Neural-network predictions for known or invented materials (not calculations).

[ML-r²SCAN+rVV10] Ta–Si–As–Se glass (18 at.% Ta, 16 at.% Si, 45 at.% As and 21 at.% Se) (remark: a learned potential made the glass): Young's modulus of elasticity = 45.8 GPa
[ML-r²SCAN+rVV10] Si-Ti-Al-O-N glass (cation ratio Si:Ti:Al = 84:10:6, N/(N+O) = 0.6) (remark: a learned potential made the glass): Young's modulus of elasticity = 177 GPa
[ML-r²SCAN+rVV10] Al-Y-Sr-O-N glass (cation ratio Al:Y:Sr = 54:32:14, N/(N+O) = 0.65) (remark: a learned potential made the glass): Young's modulus of elasticity = 126 GPa
[ML-r²SCAN+rVV10] amorphous Te81Al19 oxide (remark: a learned potential made the glass): Young's modulus of elasticity = 49.0 GPa
[ML-r²SCAN+rVV10] NbTePbOx glass (Nb:Te:Pb = 50:35:15) (remark: a learned potential made the glass): Young's modulus of elasticity = 52.3 GPa
[ML-r²SCAN+rVV10] Ge–Te–Se glass (17 at.% Ge, 46 at.% Te and 37 at.% Se) (remark: a learned potential made the glass): Young's modulus of elasticity = 16.6 GPa
[ML-r²SCAN+rVV10] amorphous Ta65Co35 oxide (remark: a learned potential made the glass): Young's modulus of elasticity = 93 GPa
[ML-r²SCAN+rVV10] amorphous Ni65B28Sc7 oxynitride with 20% N (remark: a learned potential made the glass): Young's modulus of elasticity = 93 GPa
[ML-r²SCAN] amorphous Ga64Mo36 (remark: a learned potential made the glass; the modulus is about 15% above a fully relaxed glass's): Young's modulus of elasticity = 119 GPa
[ML-r²SCAN+rVV10] TaZrTiOx glass (Ta:Zr:Ti = 90:6:4) (remark: a learned potential made the glass): Young's modulus of elasticity = 94 GPa
[ML-r²SCAN+rVV10] amorphous Fe72Ta28 oxide (remark: a learned potential made the glass): Young's modulus of elasticity = 94 GPa
[ML-r²SCAN+rVV10] TaWOx glass (Ta:W = 93:7) (remark: a learned potential made the glass): Young's modulus of elasticity = 86 GPa
[ML-r²SCAN+rVV10] amorphous Sr66Al20Mg14 oxide (remark: a learned potential made the glass): Young's modulus of elasticity = 67 GPa
[ML-r²SCAN] W–Al–Hf–Si glass (55 at.% W, 17 at.% Al, 13 at.% Hf and 15 at.% Si) (remark: a learned potential made the glass; the modulus is about 15% above a fully relaxed glass's): Young's modulus of elasticity = 194 GPa
[ML-r²SCAN+rVV10] Ge–Te–Se glass (18 at.% Ge, 56 at.% Te and 26 at.% Se) (remark: a learned potential made the glass): Young's modulus of elasticity = 17.5 GPa
[ML-r²SCAN+rVV10] Ga–Al–Se glass (49 at.% Ga, 23 at.% Al and 28 at.% Se) (remark: a learned potential made the glass): Young's modulus of elasticity = 68 GPa